ML estimates for real and hypothetical materials (not first-principles results):

Calculations on the neutral fluorine vacancy (VF) in F5Ge4 in P6_3/mcm, hexagonal (F-rich) with ML-r²SCAN yield a ΔEf of 4.00 eV.
Calculations on C14F10ClNO6 in P-1, triclinic with ML-r2SCAN+rVV10 yield a hole effective mass of 9.1 m_0.